Machine-learning estimates, not calculations

formula & theory & remark & result \\
\hline
rutile-type RuO₂(110)/cubic ScPdSb(100) stack & ML-r²SCAN+rVV10 & this method failed a lab check: work of separation & interface separation energy 2.71 J/m² \\
inverse perovskite Ti₃AlN(110)/cubic Ge(110) stack & ML-r²SCAN+rVV10 & this method failed a lab check: work of separation & interface separation energy 4.33 J/m² \\
Tl(0001)/ZrO₂(110) (polar orthorhombic hafnia type) & ML-r²SCAN+rVV10 & this method failed a lab check: a work of adhesion's change between two substrates & work of interfacial separation per unit area 0.64 J/m² \\
cubic TaN(100)/cubic ScAl₃(100) stack & ML-r²SCAN+rVV10 & - & interface separation energy 2.21 J/m² \\
MgCu2-type YNi₂(110)/cubic LuNiSb(110) stack & ML-r²SCAN+rVV10 & this method failed a lab check: work of separation & interface separation energy 2.82 J/m² \\
cubic SrSe(100)/rhombohedral NaScO₂(10-14) stack & ML-r²SCAN+rVV10 & - & interface separation energy 0.51 J/m² \\
Cu3Au-type NbIr₃(110)/orthorhombic Ca₂SnO₄(101) stack & ML-r²SCAN+rVV10 & this method failed a lab check: work of separation & interface separation energy 2.37 J/m² \\
tetragonal Y₂BiO₂(001)/P-AuBr(001) stack & ML-r²SCAN+rVV10 & this method failed a lab check: work of separation & interface separation energy 2.74 J/m² \\
hexagonal Li₃As(10-10)/tetragonal BaTiO₃(210) stack & ML-r²SCAN+rVV10 & - & interface separation energy 1.26 J/m² \\
ε-GaSe(0001)/rhombohedral RbTbSe₂(10-11) stack & ML-r²SCAN+rVV10 & - & interface separation energy 0.19 J/m² \\
cubic YIr₂(100)/antifluorite Ir₂P(100) stack & ML-r²SCAN+rVV10 & - & interface separation energy 4.7 J/m² \\
cubic ZnSe(111)B/cubic AlAs(111)A stack & ML-r²SCAN+rVV10 & - & interface separation energy 1.99 J/m² \\
Fm-3m Co2FeAl(110) on P2/c GdTaO4(001) & ML-r²SCAN+rVV10 & this method failed a lab check: work of separation & interface separation energy 1.12 J/m² \\
Co(0001)/anti-rutile-type Ti₂N(110) & ML-r²SCAN+rVV10 & this method has passed no lab check, and failed one on pairs that react & work of interfacial separation per unit area 3.61 J/m² \\
P6/mmm TiB2(0001) on Pmmn Ag3Sn(100) & ML-r²SCAN+rVV10 & - & interface separation energy 3.6 J/m² \\
Tl(0001)/K2NiF4-type Sr₂TiO₄(001) & ML-r²SCAN+rVV10 & this method failed a lab check: a work of adhesion's change between two substrates & work of interfacial separation per unit area 0.54 J/m² \\
P63/mmc C(0001) on Pnma TiSi(210) & ML-r²SCAN+rVV10 & - & interface separation energy 0.3 J/m² \\
Fm-3m SrF2(111) on F-43m BeS(111)B & ML-r²SCAN+rVV10 & - & interface separation energy 0.89 J/m² \\
tetragonal VNi₃(001)/D0a Cu₃Al(001) stack & ML-r²SCAN+rVV10 & - & interface separation energy 3.82 J/m² \\
hexagonal NbN(10-10)/tetragonal MnO₂(100) stack & ML-r²SCAN+rVV10 & this method failed a lab check: work of separation & interface separation energy 1.61 J/m² \\
tetragonal Y₂BiO₂(001)/hexagonal Tb(10-10) stack & ML-r²SCAN+rVV10 & - & interface separation energy 2.55 J/m² \\
I4/mcm Cr5B3(101) on Pnma PtGe(001) & ML-r²SCAN+rVV10 & - & interface separation energy 3.72 J/m² \\
P42/mnm GeO2(100) on I-42d CuGaTe2(110) & ML-r²SCAN+rVV10 & - & interface separation energy 0.59 J/m² \\
P63/mmc Zr3Al3C5(0001) on R-3m LiPb(11-20) & ML-r²SCAN+rVV10 & - & interface separation energy 1.52 J/m² \\
α-Co₂Si(001)/CuAu-type NbIr(101) stack & ML-r²SCAN+rVV10 & - & interface separation energy 4.53 J/m² \\
orthorhombic Mo₂C(010)/orthorhombic NbB(001) stack & ML-r²SCAN+rVV10 & - & interface separation energy 4.68 J/m² \\
Pm-3m LaCd(100) on Pa-3 SrN2O6(100) & ML-r²SCAN+rVV10 & this method failed a lab check: work of separation & interface separation energy 5.92 J/m² \\
rhombohedral NaRhO₂(0001)/pyroxene-type BiGaO₃(001) stack & ML-r²SCAN+rVV10 & - & interface separation energy 0.81 J/m² \\
tetragonal CuAl₂(110)/rhombohedral SbI₃(01-12) stack & ML-r²SCAN+rVV10 & this method failed a lab check: work of separation & interface separation energy 0.81 J/m² \\
tetragonal Ni₃P(100)/cubic PbS(100) stack & ML-r²SCAN+rVV10 & this method failed a lab check: work of separation & interface separation energy 1.59 J/m² \\
MgCu2-type HfMo₂(111)/orthorhombic GdAlO₃(110) stack & ML-r²SCAN+rVV10 & this method failed a lab check: work of separation & interface separation energy 2.66 J/m² \\
orthorhombic BiInO₃(010)/orthorhombic LaLuO₃(001) stack & ML-r²SCAN+rVV10 & - & interface separation energy 2.64 J/m² \\